Estimates, from a fitted model

For each compound: ML-estimated elastic constant C12 [GPa]; ML-estimated Debye temperature θ_D [K]; ML-estimated volume per atom [Å³ per atom]; ML-estimated enthalpy of formation [eV/at.]; ML-estimated hardness [gigapascals]
Sm0.08Tb0.92, 26 160 32 -0.06 0.69
Pr2Ti2O7, 120 500 12.4 -3.62 9.6
cubic Cu0.6Fe0.4 (Im-3m), 120 350 12.1 0.10 2.54
Ga3Se4Tl, 23 180 25 -0.71 1.45
Cs3Ru2I9, 9 97 41 -0.86 0.92
CaF3Tl, 28 260 17.3 -3.18 1.58
C3Ga4, 100 520 12.7 0.16 9.2
Br6Na2Se, 12 150 30 -0.88 0.68
Ni4TiY, 110 400 14.1 -0.46 7.7
HoAsS4, 15 260 23 -1.00 2.37
Zr0.2Ge0.8, 57 390 18.2 -0.41 5.1
cubic Ti0.4Al0.4Co6.32W0.88 (Pm-3m), 170 450 11.7 -0.09 5.5
CZn2, 51 510 11.8 0.15 8.1
LiLuRu, 53 230 18.5 -0.23 2.48
BiCl6NaRb2, 12 180 31 -1.73 0.70
cubic Cd2Si (Fm-3m), 42 270 22 0.03 3.06
Ti0.37V0.63, 110 300 15.3 -0.03 3.76
PrTl0.25S0.75, 30 240 26 -1.84 2.80
Mn3Ga2(SiS4)3, 31 320 21 -0.96 3.77
hexagonal NaO4RbS (P63), 26 350 15.1 -2.09 1.63
Si0.96Ge0.04, 58 600 20 -0.05 9.6
HfBr2.1641Cl1.0659, 11 140 30 -1.72 1.38
Cs2MgO2, 18 210 22 -1.96 2.35